Estimated by a model fitted to DFT

Fm-3m Al(111) on R-3m RbTbS2(10-14) by surrogate r2SCAN+rVV10 (remark: this method failed a lab check: work of separation) => separation work 0.62 J m-2